{"compound": "Ba7Cr4O12", "space_group": "P2_1/c", "method": "ML-r²SCAN+U", "average electron effective mass [m₀]": 7.3}
{"compound": "Na3NiCrMnO6", "space_group": "C2", "method": "ML-r²SCAN+U", "average electron effective mass [m₀]": 4.8}
{"compound": "ZrSi3S8", "space_group": "P21", "method": "ML-r²SCAN+rVV10", "average electron effective mass [m₀]": 1.94}
{"compound": "K2YScSnS6", "space_group": "Fmm2", "method": "ML-r²SCAN+rVV10", "average electron effective mass [m₀]": 0.63}
{"compound": "Tm2Te4O11", "space_group": "C2/c", "method": "ML-r2SCAN", "average electron effective mass [m₀]": 2.15}
{"compound": "ScSeO4Br", "space_group": "C2/m", "method": "ML-r2SCAN", "average electron effective mass [m₀]": 1.54}
{"compound": "InAlTe3", "space_group": "Pnma", "method": "ML-r2SCAN", "average electron effective mass [m₀]": 0.53}
{"compound": "CsLuW2O8", "space_group": "P-3m1", "method": "ML-r2SCAN", "average electron effective mass [m₀]": 1.49}
{"compound": "Fe6O11F", "space_group": "P2_13", "method": "ML-r²SCAN+U", "average electron effective mass [m₀]": 3.0}
{"compound": "Rb3Cr2HC4O10", "space_group": "P-1", "method": "ML-r2SCAN", "average electron effective mass [m₀]": 15.0}
{"compound": "KLiMgSiS4", "space_group": "I-4", "method": "ML-r²SCAN+rVV10", "average electron effective mass [m₀]": 0.56}
{"compound": "SrBaHgAs2", "space_group": "Cmc2_1", "method": "ML-r²SCAN+rVV10", "average electron effective mass [m₀]": 0.111}
{"compound": "CsK3Ce2Se6", "space_group": "C2/m", "method": "ML-r²SCAN+rVV10", "average electron effective mass [m₀]": 47}
{"compound": "Ba6Gd2W3O18", "space_group": "R-3m", "method": "ML-r2SCAN", "average electron effective mass [m₀]": 1.45}
{"compound": "Na2Be3Si9O22", "space_group": "Pbcn", "method": "ML-r2SCAN", "average electron effective mass [m₀]": 0.55}
{"compound": "thallium(I) perrhenate (TlReO4)", "space_group": "I4_1/amd", "method": "ML-HSE06 with spin-orbit coupling where it matters, over all directions", "average electron effective mass [m₀]": 1.76}